Ir2Sn2Ga3Mg8 [P4/mmm, tetragonal]; ML-r2SCAN; reflectance (550 nm): 61.9 %
In4CuPt [P4/mmm, tetragonal]; ML-r2SCAN; reflectance (550 nm): 61.6 %
Au5Rh2Pt5Ga3In3La6 [P3m1, trigonal]; ML-r2SCAN; reflectance (550 nm): 49.8 %
Ga9Zn2La3 [Pmma, orthorhombic]; ML-r2SCAN; reflectance (550 nm): 62.3 %
Re3Fe4Ta [I4/mmm, tetragonal]; ML-r2SCAN; reflectance (550 nm): 58.9 %
Mg4La3Sr9 [C2, monoclinic]; ML-r2SCAN; reflectance (550 nm): 60.4 %
Sc2SeAu6 [C2/m, monoclinic]; ML-r2SCAN; reflectance (550 nm): 49.7 %
SnSc3Hf2 [P4/mmm, tetragonal]; ML-r2SCAN; reflectance (550 nm): 49.8 %
Zr4CoSi8NiPd6 [P2/m, monoclinic]; ML-r2SCAN; reflectance (550 nm): 50.4 %
CoInMgLa4Ca2 [C2/m, monoclinic]; ML-r2SCAN; reflectance (550 nm): 56.5 %
Y2Pd2Pt4B [I4/mmm]; ML-r2SCAN; reflectance (550 nm): 53.3 %
Mo5Nb [Ia-3d, cubic]; ML-r2SCAN; reflectance (550 nm): 59.0 %